# Neural-network predictions for materials that may not exist

Calculations on the (011) face of calcium cobalt oxide (CaCo2O3) (#71) (from the bulk band edges) with ML-r2SCAN+U yield an ionisation energy of 3.41 eV.

With ML-r2SCAN with HSE06 band edges, we obtain for a H interstitial in yttrium tantalum nitride (YTa3N6) (#62) (in the growth that favours it most) (remark: further charges may be stable) a formation energy for EF in the middle of the band gap of 0.23 eV.

With ML-r2SCAN+U, we obtain for Cr3Sb5O16 (#9) an estimated band-gap energy of 0.50 eV.

With ML-HSE06 + SOC, we obtain for the interface of Si1−xGex (x = 0.90625) with Si1−xSnx (x = 0.0625) grown on AlP(001) (remark: this method failed a lab check) a band offset CBM(second layer) − CBM(first layer) of -0.43 eV.

Calculations on a neutral O vacancy in copper cadmium palladium oxide (Cu16Cd7PdO32) (#82) (O-rich) with ML-r2SCAN yield an energy of formation of 0.62 eV.

Calculations on ZrPt3/Cd2SeTe(001) with ML-r2SCAN yield an energy per unit interface area of 1.07 J m⁻².

With ML-r2SCAN, we obtain for lanthanum magnesium germanide (La5Mg2Ge3) (#63) a ħω_p of 1.45 eV.

With ML-r2SCAN, we obtain for the (001) surface of Nd2HgO4 (C2/m) a γ_surf of 0.63 J m⁻².

With ML-HSE06, we obtain for a La substitutional on Sr in Sr2GaGeN (#11) (remark: further charges may be stable) a (+/0) level relative to the valence band maximum of 0.46 eV.

With ML-HSE06 + SOC, we obtain for the interface of In0.125Ga0.875As0.8125P0.1875 with GaAs1−xPx (x = 0.75) grown on ZnS(110) (remark: this method failed a lab check) a band offset CBM(second layer) − CBM(first layer) of 0.24 eV.

Calculations on SiC(110) [F-43m]/InAs(100) with ML-r2SCAN+rVV10 with HSE06 band edges yield a band offset VBM(film) − VBM(substrate) of -1.10 eV.

Calculations on the (100) surface of Ag3LaTe4 (P-43m) with ML-r2SCAN yield an E_ads(O) from r2SCAN of 0.97 eV.

Calculations on Ta3Tl3S3Br8Cl4 (#5) with ML-r2SCAN+rVV10 yield an electron effective mass m* of 2.44 m_0.

Calculations on lanthanum yttrium silicon titanium oxynitride glass (Y/(La+Y+Si+Ti) = 0.21, Si/(La+Y+Si+Ti) = 0.17, Ti/(La+Y+Si+Ti) = 0.06, N/(N+O) = 0.31) with ML-r2SCAN (remark: a learned potential made the glass) yield an estimated E_gap (incl. tail states) of 2.75 eV.

With ML-r2SCAN, we obtain for the (0001) face of potassium magnesium chloride (K6MgCl8) (#194) (from the bulk band edges) an ionisation energy of 6.54 eV.

With ML-r2SCAN+rVV10, we obtain for the (121) face of β-bismuth trifluoride a γ_surf of 0.62 J m⁻².

With ML-r2SCAN, we obtain for a crystalline Ag3Ta gate electrode on a-HfO2, with 4.5 O/nm² at the interface (remark: a learned potential made the glass) a work of separation with slabs frozen at the interface geometry of 3.22 J m⁻².

With ML-r2SCAN+rVV10, we obtain for Hf0.79Zr0.13La0.08O1.96 glass (remark: a learned potential made the glass) an E_form of -3.75 eV/atom.

With ML-RPBE, we obtain for the (131) surface of PuNi5 (Cmmm) an energy of oxygen adsorption with the revised Perdew–Burke–Ernzerhof (RPBE) functional of -0.74 eV.

With ML-r2SCAN, we obtain for ZrGe/Cd2SeTe(001) an energy per unit interface area of 0.14 J m⁻².

Calculations on V on Ir's site in Bi6IrO12 (P-1) with ML-HSE06 (remark: further charges may be stable) yield a (+/0) level relative to the valence band maximum of 0.52 eV.

With ML-r2SCAN+rVV10 with HSE06 band edges, we obtain for Nb(110) on Al2SiO5(001) (andalusite structure) a φBn of 2.96 eV.

Calculations on Fm-3m K2PdCl6(110) on Pnma CaSc2O4(100) with ML-r2SCAN+rVV10 with HSE06 band edges yield a band offset VBM(film) − VBM(substrate) of -1.26 eV.

Calculations on barium carbide (#166) with ML-r2SCAN yield an effective mass of holes of 1.72 m_0.

With ML-HSE06, we obtain for the (211) face of ZnFeF5·2H2O (#74) (from the bulk band edges) an ionisation energy of 9.15 eV.

Calculations on copper nickel tin sulfide (#1) with ML-r2SCAN, quasi-harmonic to first order yield an average linear CTE at 300 K (r2SCAN) of 10.0 ppm/°C.

With ML-r2SCAN, we obtain for thallium silver sulfide (TlAgS) (#62) a total (electronic + ionic) dielectric constant of 34.8.

Calculations on Sc3BC3 (P4/mmm) with ML-r2SCAN yield an estimated band-gap energy of 0.00 eV.

With ML-r2SCAN+rVV10 with HSE06 band edges, we obtain for Cs vacancy in Cs5H3I2 (C2/m) (remark: further charges may be stable) a (0/-) level relative to the valence band maximum of 1.40 eV.

Calculations on Ga vacancy diffusion in scandium titanium gallium carbide (Sc2TiGaC) (#123) (path: the easiest) with ML-r2SCAN on a learned potential's paths yield a barrier height for migration of 2.65 eV.

Calculations on the Cd(0001)/SrO(100) contact with ML-r2SCAN+rVV10 with HSE06 band edges (remark: this method failed a lab check) yield a φBn of 2.12 eV.

Calculations on Sr6Ca7H26 (C2/m) with ML-r2SCAN yield an electron effective mass m* of 1.01 m_0.